## C22H28N2O2Se2 in R3m
ML-r2SCAN+rVV10 results
me* along c: 5.0 m₀

## Br6 Hg1 Pa1 Pb1 in P-31c
ML-r2SCAN+rVV10 results
me* along c: 29 m₀

## C7H8O2 in P1
ML-r2SCAN+rVV10 results
me* along c: 3.6 m₀

## Al2SbP in I-42d
ML-r2SCAN results
me* along c: 0.46 m₀

## O16 Sn7 Ti1 in Cmmm
ML-r2SCAN results
me* along c: 0.277 m₀

## B2 Fe2 O7 Se2 Zn3 in Pnma
ML-r2SCAN+rVV10 results
me* along c: 22.1 m₀

## Ba1 Cu1 O3 Sr1 in C2/m
ML-r2SCAN results
me* along c: 8.3 m₀

## InGa7H8Se16 in P42/m
ML-r2SCAN+rVV10 results
me* along c: 0.45 m₀

## Br4 Fr1 Li1 Mn1 in I-4
ML-r2SCAN+U+rVV10 results
me* along c: 0.99 m₀

## PdO2 in Pnma
ML-r2SCAN+U results
me* along c: 1.52 m₀

## cadmium thiogallate (CdGa2S4) in I-42m
ML-r2SCAN+rVV10 results
me* along c: 0.250 m₀

## Ag1 Mg1 O14 Ta2 Tm1 W2 in P2/c
ML-r2SCAN results
me* along c: 3.3 m₀

## KRb2I3 in Immm
ML-r2SCAN+rVV10 results
me* along c: 0.33 m₀

## K1 O8 S2 Tl1 in R32
ML-r2SCAN results
me* along c: 1.69 m₀

## Co1 H5 Li2 in Pmn2_1
ML-r2SCAN results
me* along c: 0.94 m₀

## Ca1 F3 Na1 in P6_3/mmc
ML-r2SCAN+U results
me* along c: 0.61 m₀